Surrogate-model predictions

3C-CSi, tin–vacancy pair moving on the silicon sublattice, charge state -2 by ML-predicted HSE06 => migration barrier 3.76 eV
α-quartz O2Si [P3_221, no. 154], complex formed by a phosphorus substitutional on oxygen and interstitial carbon (P_O–C_i) by ML-estimated HSE06 (remark: shallow levels aren't counted) => (+/2+) double donor level below the conduction band 6.06 eV
GaN, complex formed by an indium substitutional on gallium and a molybdenum substitutional on gallium (In_Ga–Mo_Ga) by ML-predicted HSE06 (remark: shallow levels aren't counted) => (+/2+) double donor level above the valence band 1.54 eV
α-Al2O3, complex formed by a germanium substitutional on aluminum and a sodium substitutional on aluminum (Ge_Al–Na_Al) by surrogate HSE06 => binding energy (energy cost of separating the pair) for (Ge_Al-Na_Al)^{-} from Ge_Al^{+} + Na_Al^{2-} 1.17 eV